Crystal, Functional, Specific interface energy γ_i [J m-2]
ScGa/ZnO (0001) interface, ML-DFT-r2SCAN, -5.36
VNi2 on BeTe(110), ML-DFT-r2SCAN, 1.29
CuS2 on InGaP2(110), ML-DFT-r2SCAN, -0.09
CoGa3/AlSb (001) interface, ML-DFT-r2SCAN, 0.79
Zr6FeAl2 on β-Ga2O3(100), ML-DFT-r2SCAN, -3.32
Ta5B6/BP (110) interface, ML-DFT-r2SCAN, 2.30
VNi2/In2AsP (110) interface, ML-DFT-r2SCAN, 0.67
RuSb/diamond (001) interface, ML-DFT-r2SCAN, 4.22
ErH2/GaSb (110) interface, ML-DFT-r2SCAN, 0.41
IrO2/c-BN (001) interface, ML-DFT-r2SCAN, -1.76
YAu/CdTe (001) interface, ML-DFT-r2SCAN, -0.44
Sc/6H-SiC (0001) interface, ML-DFT-r2SCAN, -0.65
ZrNi2Si2/GaN (000-1) interface, ML-DFT-r2SCAN, 0.55
Ti2In5 on CdSe(0001), ML-DFT-r2SCAN, 0.24
Nb3Te4 on InP(001), ML-DFT-r2SCAN, 0.60
Sc3In/6H-SiC (000-1) interface, ML-DFT-r2SCAN, 0.30
Er5Ga3/AlGaN2 (0001) interface, ML-DFT-r2SCAN, -0.18
BaSi6/4H-SiC (000-1) interface, ML-DFT-r2SCAN, 1.16
Pd5B2/H-terminated diamond (111) interface, ML-DFT-r2SCAN, 0.39
CaSi/H-terminated diamond (111) interface, ML-DFT-r2SCAN, -0.36
"LaCu2/Si (001) interface, with Bi segregated at the interface", ML-DFT-r2SCAN, -0.33
PdBi2/AlGaN2 (10-10) interface, ML-DFT-r2SCAN, 1.95
CrB/BP (001) interface, ML-DFT-r2SCAN, 2.49
Hf2Si/AlGaSb2 (001) interface, ML-DFT-r2SCAN, 0.89